Neural-network predictions for known or invented materials (not simulated directly).

With ML-r2SCAN, we obtain for ScB$_{2}$ [P6/mmm] an electron-phonon resistivity at 300 K of 8 uOhm cm.

Calculations on InBr$_{2}$ [Pnna] with ML-HSE06+D3 yield an estimated electronic band gap of 3.0 eV.